P-3m1 HfS2 (0001) with a Pm-3m LaAlO3 (110) overlayer by ML-r2SCAN+rVV10 with HSE06 band edges → valence band step from HfS2 to LaAlO3 -0.56 eV
P63/mmc K3As (0001) with an Ia-3 Lu2O3 (100) overlayer by ML-r2SCAN+rVV10 with HSE06 band edges → valence band step from K3As to Lu2O3 -3.12 eV
P21/m PbTi3O7(001) on P4/nmm SnO(001) by ML-r2SCAN+rVV10 with HSE06 band edges → valence band step from SnO to PbTi3O7 -2.11 eV
Fm-3m BaS (100) with a P-3m1 La2O3 (0001) overlayer by ML-r2SCAN+rVV10 with HSE06 band edges → valence band step from BaS to La2O3 -1.03 eV
Cmc21 Si2N2O (100) with a R-3 NaBiO3 (0001) overlayer, lattice match 4 by ML-r2SCAN+rVV10 with HSE06 band edges → valence band step from Si2N2O to NaBiO3 2.95 eV
P63mc AlN (10-10) with a Fm-3m Xe (111) overlayer by ML-r2SCAN+rVV10 with HSE06 band edges → valence band step from AlN to Xe -1.59 eV
P63mc CdBr2(0001) [4H polytype] on C2/m SrBi2O4(100) by ML-r2SCAN+rVV10 with HSE06 band edges → valence band step from SrBi2O4 to CdBr2 -2.35 eV
Fddd BaAu2P4 (001) with a F-43m ErNiSb (100) overlayer by ML-r2SCAN+rVV10 with HSE06 band edges (remark: 4f levels left out) → valence band step from BaAu2P4 to ErNiSb 0.46 eV
P63/mmc SrIn2P2(0001) on P21/m ZrSe3(101) by ML-r2SCAN+rVV10 with HSE06 band edges → valence band step from ZrSe3 to SrIn2P2 0.18 eV
I41/amd HfSiO4(101) on I-42d CuPN2(100) by ML-r2SCAN+rVV10 with HSE06 band edges → valence band step from CuPN2 to HfSiO4 -2.24 eV
Pnma LaYO3 (100) with a P4/nmm LaOBr (001) overlayer by ML-r2SCAN+rVV10 with HSE06 band edges → valence band step from LaYO3 to LaOBr -1.07 eV
Fd-3m Ge (100) with a Fm-3m Mg2Ge (110) overlayer by ML-r2SCAN+rVV10 with HSE06 band edges → valence band step from Ge to Mg2Ge -0.22 eV
P-43m Cu3NbSe4 (110) with a P-4m2 Ga2AsP (100) [zincblende (110)] overlayer by ML-r2SCAN+rVV10 with HSE06 band edges → valence band step from Cu3NbSe4 to Ga2AsP 0.36 eV
Pm-3m RbGeI3(110) on R-3 In6WO12(0001) by ML-r2SCAN+rVV10 with HSE06 band edges → valence band step from In6WO12 to RbGeI3 3.51 eV
P3121 BiPO4(0001) on I-42d CuInTe2(001) by ML-r2SCAN+rVV10 with HSE06 band edges → valence band step from CuInTe2 to BiPO4 -2.74 eV
Pm-3m ScF3(110) on Fd-3m Si(100) by ML-r2SCAN+rVV10 with HSE06 band edges → valence band step from Si to ScF3 -6.44 eV